Estimates from a network trained on simulations (not first-principles results).

Calculations on the (101) surface of Tl4Ta2S11 in C2 with ML-r2SCAN yield a VBM depth below vacuum of 5.37 eV. Calculations on the PbZnRbK(100) surface in Pnma with ML-r2SCAN yield a VBM depth below vacuum of 1.84 eV. Calculations on the WGaDyO6(310) surface in Pna21 with ML-r2SCAN (remark: 4f levels left out) yield a VBM depth below vacuum of 6.88 eV. Calculations on the (110) surface of InCr5Se8 in C2/m with ML-r2SCAN yield a VBM depth below vacuum of 5.20 eV. Calculations on the Ta6Ba5K6As4O33(100) surface in P21/c with ML-r2SCAN yield a VBM depth below vacuum of 4.64 eV. Calculations on the Be3Cu2Te4(101) surface in P-4m2 with ML-r2SCAN yield a VBM depth below vacuum of 4.88 eV. With ML-r2SCAN, we obtain for the Bi2Te3(10-11) surface in R-3m a VBM depth below vacuum of 5.28 eV. With ML-r2SCAN+rVV10, we obtain for the Mn2Ba2Te3Se(001) surface in P-4m2 a VBM depth below vacuum of 5.31 eV. Calculations on the PdCs2F4(001) surface in C2/m with ML-r2SCAN+rVV10 yield a VBM depth below vacuum of 4.90 eV. With ML-r2SCAN, we obtain for the AlLiS2(110) surface in Pna21 a VBM depth below vacuum of 6.26 eV. With ML-r2SCAN, we obtain for the (110) surface of Ba3SrMg8Te12 in P1 a VBM depth below vacuum of 5.24 eV. Calculations on the Hf2CaSrO6(001) surface in Imm2 with ML-r2SCAN yield a VBM depth below vacuum of 5.31 eV. Calculations on the Ba2SiO4(001) surface in P21/c with ML-r2SCAN yield a VBM depth below vacuum of 3.98 eV. Calculations on the CaZrAl2O6(0001) surface in R-3 with ML-LDA yield a VBM depth below vacuum of 4.71 eV. Calculations on the ordered Sn0.5Si0.5(10-10) surface in P63mc with ML-r2SCAN yield a VBM depth below vacuum of 4.70 eV. Calculations on the (110) surface of BaGeAs2 in I-42d with ML-r2SCAN+rVV10 yield a VBM depth below vacuum of 3.76 eV. With ML-r2SCAN+rVV10, we obtain for the (110) surface of CsGeBi in C2221 a VBM depth below vacuum of 3.19 eV. With ML-r2SCAN+rVV10, we obtain for the (001) surface of K5AgO2S in P4/mmm a VBM depth below vacuum of 2.36 eV. With ML-r2SCAN, we obtain for the MnGeO4(011) surface in Cmcm a VBM depth below vacuum of 7.67 eV. Calculations on the GaNaRb2P2(010) surface in Ibam with ML-r2SCAN+rVV10 yield a VBM depth below vacuum of 1.72 eV. With ML-r2SCAN, we obtain for the (121) surface of YSbO3 in Pnma a VBM depth below vacuum of 5.38 eV. With ML-r2SCAN+rVV10, we obtain for the InI3Cl6(100) surface in C2/c a VBM depth below vacuum of 6.90 eV. With ML-r2SCAN+rVV10, we obtain for the ZnPb2O2Cl2(010) surface in C2/m a VBM depth below vacuum of 6.17 eV. Calculations on the TaBiO4(001) surface in C2/c with ML-r2SCAN+rVV10 yield a VBM depth below vacuum of 6.62 eV. With ML-r2SCAN, we obtain for the Zn2SrGe3As2P4(111) surface in Fdd2 a VBM depth below vacuum of 4.68 eV. With ML-r2SCAN, we obtain for the (110) surface of Ag3Zn3As2S6 in I-43m a VBM depth below vacuum of 5.62 eV. With ML-r2SCAN, we obtain for the CaGeN2(100) surface in Pna21 a VBM depth below vacuum of 3.73 eV. With ML-r2SCAN+U+rVV10, we obtain for the (110) surface of Be(ScF4)F in C2/c a VBM depth below vacuum of 10.27 eV. Calculations on the MoIn8Al15Y8O48(001) surface in I41/amd with ML-r2SCAN yield a VBM depth below vacuum of 4.03 eV. With ML-r2SCAN+rVV10, we obtain for the Be4CaSe5(100) surface in C2 a VBM depth below vacuum of 5.75 eV. Calculations on the (210) surface of CaSiO3 in Pm-3m with ML-r2SCAN yield a VBM depth below vacuum of 5.80 eV. Calculations on the (110) surface of KYTa2O7 in P4122 with ML-PBEsol yield a VBM depth below vacuum of 5.56 eV.